This document contains no calculations or measurements, only machine-learned estimates of what each named method would give. Some random noise has been added.

Q: What is the ML-estimated HSE06 hybrid DFT complex binding energy for neutral defects (> 0 is attractive) for Scᵢ–Auᵢ in baddeleyite (zirconium(IV) oxide)? A: 1.8 eV.
For the complex binding energy (neutral pair from neutral constituents, isolated defects minus complex) for Sc on Al's site next to Te on N's site in wurtzite AlN (P63mc), the ML-estimated HSE06 hybrid DFT value is 0.8 eV.
Q: What is the ML-estimated HSE06 hybrid DFT pairing energy (neutral defects, energy cost of separating the pair) for the complex formed by Br on the O site and W on the Ge site in α-quartz GeO₂? A: about 3.17 eV.
If ML-estimated HSE06 hybrid DFT is used for fluorine at an interstitial site complexed with niobium at an interstitial site in InGaZnO4 (P2/m, monoclinic, ordered mixed crystal), the resulting binding energy of the complex (> 0 is attractive) for neutral pair from neutral constituents is 4.0 eV.
[ML-estimated HSE06 hybrid DFT] The binding energy (positive if they attract) (between neutral defects) for Au substituting for Si adjacent to interstitial vanadium in zircon-type ZrSiO₄ is 7.0 eV.
When the Br_S-Bi_S complex in 2H-MoS2 (P63/mmc) is treated with ML-estimated HSE06 hybrid DFT, the binding energy (positive if they attract) (between neutral defects) is 0.9 eV.
The ML-estimated HSE06 hybrid DFT data give the binding energy (positive if they attract) (between neutral defects) for Sb on Si's site next to interstitial B in α-quartz SiO2 (P3221) as about 4.55 eV.
For a complex of bismuth substituting for nitrogen and ruthenium at an interstitial site in AlN, we find the ML-estimated HSE06 hybrid DFT binding energy (energy released on pairing) for neutral pair from neutral constituents to be 0.7 eV.
The ML-estimated HSE06 hybrid DFT result for the binding energy (positive if they attract) (between neutral defects) of a hafnium–niobium defect pair ($\mathrm{Hf_{Zr}}$–$\mathrm{Nb_{Zr}}$) in monoclinic zirconia (P2$_1$/c) is about 0.7 eV.
Q: What is the ML-estimated HSE06 hybrid DFT pair binding energy for neutral defects (> 0 is attractive) for C on O's site next to interstitial S in HfO2 (Pca21)? A: about 2.8 eV.
The ML-estimated HSE06 hybrid DFT data give the E_bind (neutral pair from neutral constituents, > 0 is attractive) for Ruᵢ-Tiᵢ in C-type Y₂O₃ as 2.0 eV.
The ML-estimated HSE06 hybrid DFT data give the binding energy of the complex (neutral pair from neutral constituents, energy cost of separating the pair) for the F_{As}–H_{i} center in zinc-blende BAs as 3.3 eV.
We report the ML-estimated HSE06 hybrid DFT binding energy (positive if they attract) (between neutral defects) for Li substituting for Ce paired with an interstitial C atom in ceria (CeO2) as 2.90 eV.
Note on a vacancy of C next to interstitial Sc in 3C-SiC (F-43m): complex binding energy (isolated defects minus complex) for neutral defects with ML-estimated HSE06 hybrid DFT is about 3.34 eV.
In the ML-estimated HSE06 hybrid DFT description of interstitial C next to interstitial Pt in h-BN (P63/mmc), the E_bind for neutral defects (isolated defects minus complex) is about 4.3 eV.
Within the ML-estimated HSE06 hybrid DFT approximation, the pair binding energy for neutral pair from neutral constituents (positive = bound) for Al on B's site next to interstitial Sc in h-BN (P63/mmc) takes the value 2.64 eV.
In the case of a defect pair of Sr at the Zn position and Te at the Se position in zinc-blende ZnSe (No. 216), the binding energy for neutral defects (> 0 is attractive) from ML-estimated HSE06 hybrid DFT is 0.25 eV.
Result for a Cl–N defect pair (ClTe–NTe) in zinc-blende ZnTe, ML-estimated HSE06 hybrid DFT level, pairing energy for neutral pair from neutral constituents (positive = bound): 2.1 eV.
